Rough figures, taken from calculations and perturbed at random

Task: estimate the approximate HSE06 result for F migration by the interstitial mechanism in SiC in F-43m (3C, charge -1) (remark: At the lowest form or the saddle a carrier is only weakly bound, and spreads over much of the supercell; At the highest saddle the closed shell isn't the lowest electronic state).
Answer: E_mig for 3D diffusion 2.86 eV